Estimates for ideal, clean interfaces

a film of Na(100) [Im-3m] on NiSb2(101) [Pnnm] was studied in estimated r2SCAN+rVV10, where its work of separation equals 1.2 J m⁻². Within estimated r2SCAN+rVV10, a film of Mo2C(010) [Pbcn] on LiAlSi(110) [F-43m] (remark: this method failed a lab check: work of separation) is found to have a work of separation of 2.8 J m⁻².